Predictions of a model fitted to DFT for materials that may not exist (not calculations)

1. amorphous AlSiSbSe (atomic ratio Al:Si:Sb:Se = 42:17:7:34): ML-r2SCAN+rVV10 (remark: a learned potential made the glass) energy of formation from the elements -0.48 eV per atom